Machine-learning estimates, not calculations

We ran estimated HSE06 on the interstitial O atom in the -2 charge state in SiC (3C) and found that its long-range migration barrier is 2.89 eV. We ran surrogate HSE06 on the 1NN complex of the F_i defect with interstitial K in wurtzite GaN and found that its stabilization energy of the pair in F_i(+1) + K_i(+1) → F_i–K_i(+2) is -0.03 eV.